# Predictions of a model fitted to DFT for known or invented materials (not calculations)

We ran ML-DFT-r2SCAN on Sr2Pd3ZnB4 (P-4m2) and found that its electronic density of states at the Fermi level N(E_F) is 0.38 per eV per atom.

When CeAsSe (Pnma) is calculated with ML-DFT-r2SCAN, the electronic density of states at the Fermi level N(E_F) is 0.22 per eV per atom.

When La2Cu3Zn4Ga (P-4m2) is calculated with ML-DFT-r2SCAN, the electronic density of states at the Fermi level N(E_F) is 0.68 per eV per atom.

When Pd3Ag2Au3 (Immm) is calculated with ML-DFT-r2SCAN, the electronic density of states at the Fermi level N(E_F) is 0.30 per eV per atom.

When Li7Ti16N24 (Pmmm) is calculated with ML-DFT-r2SCAN, the electronic density of states at the Fermi level N(E_F) is 0.13 per eV per atom.

When Ba3AgBi4O12 (I4/mmm) is calculated with ML-DFT-r2SCAN, the electronic density of states at the Fermi level N(E_F) is 0.13 per eV per atom.

We ran ML-DFT-r2SCAN on Sr5Ti15Fe16Cu4 (P-62m) and found that its electronic density of states at the Fermi level N(E_F) is 0.68 per eV per atom.

When NiCuSi4 (Cmcm) is calculated with ML-DFT-r2SCAN, the electronic density of states at the Fermi level N(E_F) is 0.24 per eV per atom.